ML-r2SCAN predicts that a-SiO2/(P,Yb)Ox/a-HfO2 (P:Yb = 75:25 in the interlayer) (remark: a learned potential made the glass; this method failed a lab check; the HfO2 is largely crystalline) has a change in threshold voltage of -0.346 V.